* Ga2AsP(001) [zincblende (100)]/VFeSb(110) heterojunction: ML-r²SCAN+rVV10 with HSE06 band edges valence band discontinuity ΔE_v (positive if higher in Ga2AsP) 0.03 eV